Properties predicted by machine learning (not simulated directly).

ML PdSe2 contacted by Cu(111) by ML-r²SCAN+rVV10 → unrelaxed interfacial cleavage energy 1.87 J m-2